Machine-learning estimates for known or invented materials

## InNi (P6₃/mmc), Ni hopping between interstitial positions, path: the easiest
ML-r²SCAN on a learned potential's paths results
migration barrier: 0.97 eV

## MgSb₂ (I4₁22), Sb hopping between interstitial positions, ion charge: 2, path: the easiest
ML-HSE06 on a learned potential's paths results
migration barrier: 0.34 eV

## Ag₃BiP₄Se₅Te₃ (P2₁), Bi hopping between interstitial positions, ion charge: 1, path: the easiest
ML-HSE06 on a learned potential's paths results
migration barrier: 0.59 eV

## La4RhAg (F-43m), La migration by the vacancy mechanism, path: the easiest
ML-r²SCAN on a learned potential's paths results
migration barrier: 0.52 eV

## Na₃NbO₄ (trisodium niobate) (I4̄3m), migration of the Na vacancy, ion charge: 1, path: the easiest
ML-r²SCAN on a learned potential's paths results
migration barrier: 0.48 eV

## Ga₃Sn (P6₃/mmc), Ga hopping between interstitial positions, path: the easiest
ML-r²SCAN on a learned potential's paths results
migration barrier: 0.06 eV

## AuS₂Y (R3̄m), migration of the Au vacancy, ion charge: 1, path: the easiest
ML-r²SCAN+rVV10 on a learned potential's paths results
migration barrier: 0.92 eV

## HfO₄W (C2/m), migration of the O vacancy, ion charge: -2, path: the easiest
ML-r²SCAN+U on a learned potential's paths results
migration barrier: 1.20 eV

## AlS (aluminium monosulfide) (Pnnm), migration of the S vacancy, ion charge: -2, path: the easiest
ML-r²SCAN on a learned potential's paths results
migration barrier: 1.20 eV

## monetite (DCPA) (P1), migration of the O vacancy, ion charge: -2, path: the easiest
ML-r²SCAN on a learned potential's paths results
migration barrier: 0.67 eV

## B3 magnesium monosulfide, migration of the S vacancy, ion charge: -2, path: the easiest
ML-HSE06 on a learned potential's paths results
migration barrier: 1.41 eV

## CTl₂Zr₂ (P3̄m1), migration of the Zr vacancy, path: the easiest
ML-r²SCAN on a learned potential's paths results
migration barrier: 2.72 eV